{"formula": "In0.3125Al0.6875As0.5Sb0.5/Al0.25Ga0.75As0.5Sb0.5 on InP(001)", "xc": "ML-HSE06 + SOC", "remark": "this method failed a lab check", "valence band lineup (first layer measured from the second layer) [eV]": -0.07}
{"formula": "Rh8SnSb2", "sg": "Immm, No. 71", "xc": "ML-DFT (r2SCAN)", "B0 [GPa]": 201}
{"formula": "Ba3Ru2O8", "sg": "C2/m, No. 12", "case": "temperature: 300", "xc": "ML-DFT (r2SCAN)", "isotopically pure average lattice thermal conductivity at 300 K (r2SCAN, BTE) [W/(m·K)]": 1.55}
{"formula": "As4O6", "sg": "Fd-3m, No. 227", "case": "Sc atom occupying an O lattice site (Sc_O)", "xc": "an ML model of the study of a defect (r²SCAN+rVV10, against HSE06's band edges)", "remark": "further charges may be stable", "ΔEf of the defect at midgap under optimal growth conditions for its formation [eV]": 5.20}
{"formula": "TiCo2Ga/6H-SiC(0001) interface", "xc": "ML-r²SCAN with HSE06 band edges", "remark": "this method failed a lab check", "Schottky barrier to the conduction band [eV]": 0.96}
{"formula": "Ag", "sg": "P6_3/mmc, No. 194", "case": "dilute Al impurity", "xc": "ML-DFT (r2SCAN)", "heat of solution with respect to the pure elemental solute [eV]": -0.16}
{"formula": "ZrRu on amorphous Al2O3", "xc": "ML-DFT (r2SCAN)", "remark": "a learned potential made the glass; this method failed a lab check", "gate electrode EWF [eV]": 3.73}
{"formula": "Al3Ta on amorphous Al2O3", "xc": "ML-DFT (r2SCAN)", "remark": "a learned potential made the glass; this method failed a lab check", "gate electrode EWF [eV]": 3.71}
{"formula": "Ba5Sn2As6", "sg": "Pbam, No. 55", "case": "Ba vacancy migration, ion charge: 2, path: the easiest", "xc": "ML-r²SCAN+rVV10 on a learned potential's paths", "migration barrier Em [eV]": 0.73}
{"formula": "Pd(111)/orthorhombic perovskite-type NaTaO3(120) interface", "xc": "ML-r²SCAN+rVV10", "remark": "this method failed a lab check", "interfacial work of separation [J m-2]": 0.86}
{"formula": "BaSrGa2Se5", "sg": "Pm, No. 6", "xc": "ML-r²SCAN+U and PBEsol+U", "low-frequency dielectric constant": 13.5}
{"formula": "Sr13Bi2Ir2Rh4", "sg": "I4/mmm", "xc": "ML-r²SCAN+rVV10", "heat of formation [eV per atom]": -0.41}
{"formula": "NbGa2Pt", "sg": "P4/mmm", "case": "(212) surface", "xc": "ML-DFT (r2SCAN)", "surface energy σ [J m-2]": 1.50}
{"formula": "YIrInGa4 (112) surface", "sg": "P4/mmm, No. 123", "xc": "ML-DFT (r2SCAN)", "vacuum work function [eV]": 4.22}
{"formula": "amorphous Si71C29 at 2.560 g/cm³", "xc": "ML-r²SCAN+rVV10", "remark": "a learned potential made the glass", "E-modulus [GPa]": 173}
{"formula": "β-AlIn0.5Ga0.5O3/β-Al1.25In0.5Y0.25O3 on β-Ga2O3(010)", "xc": "an ML model of a dielectric-dependent hybrid + SOC", "remark": "this method failed a lab check", "conduction band lineup (second layer measured from the first layer) [eV]": 0.82}
{"formula": "SmAu4Be", "sg": "P-6m2, No. 187", "xc": "ML-DFT (r2SCAN)", "Drude plasma frequency calculated with r2SCAN [eV]": 5.27}
{"formula": "TiO3", "sg": "P2_1/c, No. 14", "case": "H in an interstitial position (H_i)", "xc": "ML-r²SCAN+rVV10 with HSE06 band edges", "remark": "further charges may be stable", "(-/0) charge transition level above the VBM [eV]": 2.20}
{"formula": "Pd(111) on Si-ended W5Si3(110) (W5Si3 structure)", "xc": "ML-r²SCAN+rVV10", "remark": "this method failed a lab check", "interfacial work of separation [J m-2]": 4.05}
{"formula": "Y2Ni2Te", "sg": "P-6m2, No. 187", "xc": "ML-DFT (r2SCAN)", "shear modulus G [GPa]": 29.6}
{"formula": "Hf4Sn2Se11", "sg": "Cc, No. 9", "case": "antisite Sn on the Se sublattice (Sn_Se)", "xc": "ML-DD-RSH-CAM", "remark": "further charges may be stable", "(-/0) charge transition level above the VBM [eV]": 0.99}
{"formula": "amorphous Sr29Al28Y25Si18 oxide", "xc": "ML-DFT (r2SCAN)", "remark": "a learned potential made the glass", "formation energy per atom (ΔEf) [eV per atom]": -3.33}
{"formula": "LiSc2AuS4", "sg": "R3m, No. 160", "xc": "ML-r²SCAN+rVV10", "estimated energy band gap [eV]": 1.43}
{"formula": "amorphous Si52N39O9 at 2.788 g/cm³", "xc": "ML-r²SCAN+rVV10", "remark": "a learned potential made the glass", "E-modulus [GPa]": 193}
{"formula": "Sn(100)/orthorhombic perovskite-type CaSnO3(001) interface", "xc": "ML-r²SCAN+rVV10 with HSE06 band edges", "Schottky barrier to the conduction band [eV]": 0.67}
{"formula": "Na3SbO4", "sg": "C2/m, No. 12", "xc": "ML-DFT (r2SCAN)", "B0 [GPa]": 78}
{"formula": "Sr0.49Si0.34Al0.17O1.42 glass", "xc": "ML-hybrid DFT (HSE06)", "remark": "a learned potential made the glass", "estimated bandgap energy with band tails included [eV]": 5.14}
{"formula": "AlxGa1−xN (x = 0.9375)/InxAl1−xN (x = 0.25) on GaN(0001)", "xc": "ML-HSE06 + SOC", "remark": "this method failed a lab check", "conduction band lineup (second layer measured from the first layer) [eV]": -1.19}
{"formula": "CaY2Ho2MgSe8", "sg": "P-1", "case": "at 300 K", "xc": "ML-DFT (r2SCAN)", "lattice contribution to thermal conductivity in the isotopically pure limit [W/(m·K)]": 2.64}
{"formula": "amorphous B90H10 at 2.401 g/cm³", "xc": "ML-r²SCAN+rVV10", "remark": "a learned potential made the glass", "E-modulus [GPa]": 368}
{"formula": "AgRh2Se4 (331) surface", "sg": "Fd-3m, No. 227", "xc": "ML-r²SCAN+rVV10", "surface energy σ [J m-2]": 0.95}
{"formula": "MoPt2 (01-11) surface", "sg": "P-3m1, No. 164", "xc": "ML-r²SCAN+rVV10", "vacuum work function [eV]": 5.28}